Read every value below as a machine-learned estimate of what the stated method would give, not as a calculation or measurement. Some random noise has been added.

Entry for one Ni atom in an interstitial position at the buried interface of V (bcc)-covered Si(110) (remark: an idealized interface): ML-r2SCAN dopant segregation energy (best interface site relative to the semiconductor interior, negative if the interface is preferred) = -1.7 eV.
As for Si containing an interstitial Mo atom attached to a dopant-vacancy complex of composition BV, the trap binding energy (last interstitial only, all species neutral, positive if trapped) with ML-HSE06 comes out at 3.8 eV.
Based on ML-HSE06, the interstitial detachment energy (cost of moving the added interstitial far from the cluster, all species neutral) for Nb at an interstitial site trapped by the Zn2V complex in Ge (Fd-3m) is estimated at 2.7 eV.
For F occupying one O site and As on the Be sublattice in adjacent positions in the BeO (P63mc) lattice, the defect-pair binding energy (all species neutral, positive for attraction) at the ML-HSE06 level of theory is 1.6 eV.
With the ML-r2SCAN functional, the relaxed work of separation (impurity left on the energetically preferred surface) for the Au(111)/rock salt-type SrO(001) stack with C at an areal density of 7.6 nm^-2 between the layers (remark: not checked against measurements) works out to 0.01 J/m2.
Within ML-HSE06, the stepwise interstitial binding energy for the defect in Ge made by adding the O_i defect to a cluster of one In substituted next to a vacancy (remark: all defects neutral) comes to about 1.8 eV.
For germanium containing one Zn atom in an interstitial position attached to a single NV defect (remark: all defects neutral), ML-HSE06 gives the stepwise interstitial binding energy as 4.73 eV.
For Al at a site normally held by Si and interstitial Na on neighbouring sites in SiGe (remark: all defects neutral), the ML-HSE06 pair binding energy is about 1.1 eV.
If ML-HSE06 is used for one B atom in an interstitial position paired with the Zn interstitial at nearest-neighbour distance in WSe2 (P63/mmc), the resulting neutral binding energy (referenced to the two isolated neutral defects, positive if pairing is favoured) is about 1.10 eV.
